Estimated by a model fitted to DFT

We ran estimated HSE06 on the 1NN complex of the Ga_C substitutional defect with the Zn_C substitutional defect in 4H-SiC and found that its complex binding energy for total charge -1 is 0.89 eV.
We ran estimated HSE06 on a B_Al substitution next to a Cl_i interstitial in θ-Al2O3 and found that its binding energy associated with B_Al(+1) + Cl_i(+2) → B_Al–Cl_i(+3) is 0.75 eV.